NbZrBiO6 in P-31c, no. 163; ML-r²SCAN; volume 14 Å³ per atom
Zn3SiO5 in Pc; ML-r²SCAN; volume 12 Å³ per atom
Mn3Zr2F20 in I41md, no. 109; ML-r2SCAN+U; volume 13 Å³ per atom
ordered Sc2Te1.5Se1.5 in Cm, no. 8; ML-r2SCAN+rVV10; volume 27 Å³ per atom
CaCu4Zn4Ga4 in I4/mmm; ML-r²SCAN; volume 15 Å³ per atom
Ga2InHf in P-4m2, no. 115; ML-r²SCAN; volume 19 Å³ per atom
Ti4C2BiAs in P-6m2; ML-r²SCAN; volume 15 Å³ per atom
Pt4NiMn3Y10 in P2/c, no. 13; ML-r²SCAN; volume 24 Å³ per atom
MnB5Pt6 in Cmmm, no. 65; ML-r²SCAN; volume 12 Å³ per atom
Ti7GeO16 in I-4m2; ML-PBEsol; volume 11 Å³ per atom
BiRh2Ti2Sb in Pm, no. 6; ML-r²SCAN; volume 20 Å³ per atom
Sn3Mg3Ca2Te2Se6 in P21, no. 4; ML-r²SCAN; volume 29 Å³ per atom
GdSn2AsV8O28 in P-1, no. 2; ML-r2SCANh; volume 15 Å³ per atom
ThInMg2O6 in P21/c, no. 14; ML-r2SCAN+U; volume 12 Å³ per atom
Cu4PtMg5 in P4/mmm, no. 123; ML-r²SCAN; volume 15 Å³ per atom
Au3YSi in P4/nmm, no. 129; ML-r²SCAN; volume 20 Å³ per atom
SiSr2Be9 in R-3m, no. 166; ML-r²SCAN; volume 14 Å³ per atom
ordered Hf0.5Ti0.5Te2 in P2/m, no. 10; ML-r2SCAN+rVV10; volume 29 Å³ per atom
Sn7BaP10 in P1, no. 1; ML-r2SCAN+rVV10; volume 26 Å³ per atom
SmB16Sc15O48 in R3; ML-r2SCANh; volume 10 Å³ per atom
ThSi in Cmcm, no. 63; ML-r2SCAN+rVV10; volume 24 Å³ per atom
Sn2AcRbCl8 in P-1, no. 2; ML-r2SCAN+rVV10; volume 31 Å³ per atom
VNiSe3 in Ama2, no. 40; ML-r2SCAN+rVV10; volume 20 Å³ per atom
Cr2TeO6 in Immm, no. 71; ML-r²SCAN; volume 10 Å³ per atom